| Formula | Symmetry | Theory | Result |
|---|---|---|---|
| Ba₄Sr₄Ca | I4/mmm | ML-r2SCAN meta-GGA | Im ε_inter at ħω = 2 eV 6.1 |
| Y₉Fe₅Co₃Si₁₈ | Ibam | ML-r2SCAN meta-GGA | ferromagnetic stabilization energy relative to the lowest competing magnetic order -20 meV per magnetic atom |